{"formula": "Cd(0001) on MgAl2O4(001) (spinel structure)", "xc": "ML-r²SCAN+rVV10 with HSE06 band edges", "Schottky barrier Φn [eV]": 3.00}
{"formula": "vanadium(110) on an aluminum fluoride (01−12) substrate", "xc": "ML-r²SCAN+rVV10 with HSE06 band edges", "Schottky barrier Φn [eV]": 3.09}
{"formula": "Os(0001) on YF3(010) (β-YF3 structure)", "xc": "ML-r²SCAN+rVV10 with HSE06 band edges", "Schottky barrier Φn [eV]": 4.05}
{"formula": "zinc(0001) on a zinc fluoride (110) substrate", "xc": "ML-r²SCAN+rVV10 with HSE06 band edges", "Schottky barrier Φn [eV]": 0.63}